| Crystal | Functional | Remark | Hole barrier from the first layer into the second [eV] |
|---|---|---|---|
| In0.25Ga0.75As0.625P0.375/Ga0.9375Al0.0625As heterojunction, (001) orientation, at the in-plane lattice constant of GaAs | ML-HSE06 with spin–orbit coupling | this method failed a lab check | -0.08 |
| In0.375Al0.625As/In0.625Al0.375As on InAs0.25P0.75(001) | ML-HSE06 with spin–orbit coupling | this method failed a lab check | -0.06 |
| In0.0625Ga0.9375As0.875P0.125/Al0.8125In0.1875As heterojunction, (110) orientation, at the in-plane lattice constant of GaAs | ML-HSE06 with spin–orbit coupling | this method failed a lab check | 0.32 |
| In0.875Ga0.125As0.5625Sb0.4375/Hg0.375Cd0.625Se0.5625Te0.4375 heterojunction, (001) orientation, at the in-plane lattice constant of CdTe | ML-HSE06 with spin–orbit coupling | this method failed a lab check | 0.46 |